Mn (Fm-3m), Bi in dilute solid solution; ML-r²SCAN; solution energy relative to the elemental solute: 1.0 eV
Ge8TeSe3S4 (P63mc); ML-r2SCAN+rVV10; modulus of elasticity in shear: 20 GPa
1L-SnS supported on TaN(110); ML-r2SCAN+rVV10; work of separation without relaxation: 3.9 J m⁻²
C14H16N6O2 (Cc); ML-r2SCAN and r2SCAN+rVV10; εs: 4.0
manganese tantalum oxide MnTaO4 (P2/c); ML-r2SCAN+U; B0: 187 GPa
tin titanium oxide Sn3TiO8 (P-1), Sn vacancy (VSn); ML-HSE06 (remark: further charges may be stable); ε(0/1+) − Ev: 1.3 eV
Ga2SnSe5 (Pc); ML-r2SCAN+rVV10; estimated band-gap energy: 1.2 eV
a-Si0.67Mg0.24Ti0.09O1.76; an ML model of a learned potential; density: 2.4 g/cc
thallium antimonide TlSb (P4/nmm); ML-r²SCAN; bulk resistivity at room temperature: 64 μΩ·cm
VSCl(311) surface (F-43m); ML-r2SCAN+rVV10; surface energy: 0.5 J m⁻²
CuAu(101)/wolframite-structured MgWO4(−111); ML-r2SCAN+rVV10 with HSE06 band edges; Ec − EF at the interface: 0.9 eV
LiZrAs2Se6 (P-31c), N on Se's site, in the growth that favours it most; ML-r2SCAN+rVV10 with HSE06 band edges (remark: further charges may be stable); E_form (EF at midgap): 2.1 eV